Estimates, from a fitted model

Each compound, then its ML-estimated forbidden gap [eV]
In0.05Ga0.95AgSe2 = 1.73
Tm2CrO4 = 2.34
AsEuGeSe3Te2 = 1.17
Pd2Pr2O7 = 1.18
CsSn0.78Pb0.22I3 = 1.28
Sb2Zn7Se0.1O11.9 (Cmme, #67) = 3.42
Ge0.15Pb0.85Se0.95S0.05 = 0.32
PrSO3 = 5.13